Properties predicted by machine learning for possibly hypothetical materials

ML-r2SCAN run on amorphous SiO2/HfO2 with an oxide layer of 75% Nb and 25% Tb (remark: a learned potential made the glass; this method failed a lab check; the HfO2 is largely crystalline) finished: ΔVth = -0.171 V
ML-r2SCAN run on amorphous SiO2/HfO2 stack with an oxide layer whose cations are 50% radium and 50% protactinium (remark: a learned potential made the glass; this method failed a lab check; the HfO2 is largely crystalline) finished: ΔVth = -0.609 V
ML-r2SCAN run on amorphous SiO2/HfO2 with an oxide layer of 50% W and 50% Zr, at 3.6×10¹⁴ cations/cm² (remark: a learned potential made the glass; this method failed a lab check; the HfO2 is largely crystalline) finished: ΔVth = -0.150 V
ML-r2SCAN run on amorphous SiO2/HfO2 stack with an oxide layer whose cations are 75% vanadium and 25% polonium (remark: a learned potential made the glass; this method failed a lab check; the HfO2 is largely crystalline) finished: ΔVth = -0.601 V
ML-r2SCAN run on amorphous SiO2/HfO2 stack with an oxide layer whose cations are 75% lutetium and 25% polonium (remark: a learned potential made the glass; this method failed a lab check; the HfO2 is largely crystalline) finished: ΔVth = -0.614 V
ML-r2SCAN run on amorphous SiO2/HfO2 stack with an oxide layer whose cations are 75% lutetium and 25% tellurium (remark: a learned potential made the glass; this method failed a lab check; the HfO2 is largely crystalline) finished: ΔVth = -0.321 V
ML-r2SCAN run on amorphous SiO2/HfO2 stack with an oxide layer whose cations are 75% strontium and 25% lead (remark: a learned potential made the glass; this method failed a lab check; the HfO2 is largely crystalline) finished: ΔVth = -1.155 V
ML-r2SCAN run on amorphous SiO2/HfO2 stack with an oxide layer whose cations are 75% tantalum and 25% lanthanum (remark: a learned potential made the glass; this method failed a lab check; the HfO2 is largely crystalline) finished: ΔVth = -0.264 V
ML-r2SCAN run on amorphous SiO2/HfO2 stack with an oxide layer whose cations are 75% beryllium and 25% indium (remark: a learned potential made the glass; this method failed a lab check; the HfO2 is largely crystalline) finished: ΔVth = 0.057 V
ML-r2SCAN run on amorphous SiO2/HfO2 stack with an oxide layer whose cations are 75% aluminum and 25% boron (remark: a learned potential made the glass; this method failed a lab check; the HfO2 is largely crystalline) finished: ΔVth = 0.136 V
ML-r2SCAN run on amorphous SiO2/HfO2 stack with an oxide layer whose cations are 50% europium and 50% lanthanum (remark: a learned potential made the glass; this method failed a lab check; the HfO2 is largely crystalline) finished: ΔVth = -0.547 V
ML-r2SCAN run on amorphous SiO2/HfO2 stack with an oxide layer whose cations are 75% ytterbium and 25% vanadium (remark: a learned potential made the glass; this method failed a lab check; the HfO2 is largely crystalline) finished: ΔVth = -0.156 V
ML-r2SCAN run on amorphous SiO2/HfO2 stack with an oxide layer whose cations are 75% titanium and 25% rubidium (remark: a learned potential made the glass; this method failed a lab check; the HfO2 is largely crystalline) finished: ΔVth = -0.692 V
ML-r2SCAN run on amorphous SiO2/HfO2 stack with an oxide layer whose cations are 50% aluminum and 50% samarium (remark: a learned potential made the glass; this method failed a lab check; the HfO2 is largely crystalline) finished: ΔVth = -0.253 V
ML-r2SCAN run on a-SiO2/a-HfO2 interface with TeO_x interlayer (remark: a learned potential made the glass; this method failed a lab check; the HfO2 is largely crystalline) finished: ΔVth = -0.913 V
ML-r2SCAN run on amorphous SiO2/HfO2 stack with an oxide layer whose cations are 50% actinium and 50% promethium (remark: a learned potential made the glass; this method failed a lab check; the HfO2 is largely crystalline) finished: ΔVth = -0.585 V
ML-r2SCAN run on amorphous SiO2/HfO2 with an oxide layer of 75% Ti and 25% Ca (remark: a learned potential made the glass; this method failed a lab check; the HfO2 is largely crystalline) finished: ΔVth = -0.266 V
ML-r2SCAN run on YO_x-inserted amorphous SiO2/HfO2 at a cation dose of 10.9×10¹⁴ cm⁻² (remark: a learned potential made the glass; this method failed a lab check; the HfO2 is largely crystalline) finished: ΔVth = -0.389 V
ML-r2SCAN run on amorphous SiO2/HfO2 with an oxide layer of 50% Li and 50% P (remark: a learned potential made the glass; this method failed a lab check; the HfO2 is largely crystalline) finished: ΔVth = -0.735 V
ML-r2SCAN run on amorphous SiO2/HfO2 stack with an oxide layer whose cations are 50% actinium and 50% tin (remark: a learned potential made the glass; this method failed a lab check; the HfO2 is largely crystalline) finished: ΔVth = -0.401 V
ML-r2SCAN run on amorphous SiO2/HfO2 stack with an oxide layer whose cations are 50% calcium and 50% thulium (remark: a learned potential made the glass; this method failed a lab check; the HfO2 is largely crystalline) finished: ΔVth = -0.597 V
ML-r2SCAN run on amorphous SiO2/HfO2 stack with an oxide layer whose cations are 75% phosphorus and 25% actinium (remark: a learned potential made the glass; this method failed a lab check; the HfO2 is largely crystalline) finished: ΔVth = -0.536 V
ML-r2SCAN run on amorphous SiO2/HfO2 with an oxide layer of 75% Cs and 25% Ba (remark: a learned potential made the glass; this method failed a lab check; the HfO2 is largely crystalline) finished: ΔVth = -2.076 V
ML-r2SCAN run on amorphous SiO2/HfO2 stack with an oxide layer whose cations are 75% phosphorus and 25% praseodymium (remark: a learned potential made the glass; this method failed a lab check; the HfO2 is largely crystalline) finished: ΔVth = -0.513 V